Machine-learning estimates, not calculations

At the ML-predicted r2SCAN+rVV10 level, thallium (10-10) deposited on calcium metaniobate (100) (remark: this method failed a lab check: work of separation) shows a work of separation of 0.71 J/m^2. At the ML-predicted r2SCAN+rVV10 level, manganese telluride (10-12) deposited on praseodymium oxysulfide (01-11) shows a work of separation of 0.59 J/m^2. According to ML-predicted r2SCAN+rVV10, P63/mmc La(0001) on P-6m2 TaN(11-20) has a work of separation of 3.04 J/m^2. At the ML-predicted r2SCAN+rVV10 level, tin (110) deposited on sodium chloride (100) (remark: this method failed a lab check: work of separation) shows a work of separation of 0.24 J/m^2. At the ML-predicted r2SCAN+rVV10 level, P63/mmc MoSe2(0001) on I4/mmm Cs2HgO2(101) shows a work of separation of 0.21 J/m^2. According to ML-predicted r2SCAN+rVV10, P-3m1 ZrTe2(0001) on Pm-3m TiIr3(111) has a work of separation of 1.44 J/m^2. According to ML-predicted r2SCAN+rVV10, neodymium monoselenide (100) deposited on indium (110) has a work of separation of 1.01 J/m^2. According to ML-predicted r2SCAN+rVV10, Cu15Si4 (110) deposited on phosphorus pentoxide (100) (remark: this method failed a lab check: work of separation) has a work of separation of 0.48 J/m^2.